UFe6Ga6 (space group No. 71) / ML-r2SCAN / θ_Debye 381 K